A fitted model's guesses for possibly hypothetical materials (not first-principles results):

[ML-r²SCAN+rVV10] C2 Ni5Ge3(100) on C2/m Zn2V2O7(110) (remark: this method failed a lab check): interface separation energy = 1.3 J/m2
[ML-r²SCAN+rVV10] I-42m Cu2HgGeS4(001) on Imma Ca3GeO(121) (remark: this method failed a lab check): interface separation energy = 1.7 J/m2
[ML-r²SCAN+rVV10] BN(100) (F-43m) deposited on AlN(11-20) (P6_3mc) (remark: this method failed a lab check): interface separation energy = 4.2 J/m2
[ML-r²SCAN+rVV10] SrHfO3(010) (Pnma) deposited on ZnSiAs2(110) (I-42d) (remark: this method failed a lab check): interface separation energy = 1.0 J/m2
[ML-r²SCAN+rVV10] MgAu(110) (Pm-3m) deposited on LaAlO3(10-14) (R-3c) (remark: this method failed a lab check): interface separation energy = 1.3 J/m2
[ML-r²SCAN+rVV10] TmIn3(100) (Pm-3m) deposited on Ta(110) (Im-3m), lattice match 2 (remark: this method failed a lab check): interface separation energy = 3.1 J/m2
[ML-r²SCAN+rVV10] Co(110) (Fm-3m) deposited on CdS(100) (F-43m) (remark: this method failed a lab check): interface separation energy = 2.3 J/m2
[ML-r²SCAN+rVV10] Cmcm Pd3Te2(010) on Pmn21 Cu2MgSiSe4(010) (remark: this method failed a lab check): interface separation energy = 0.8 J/m2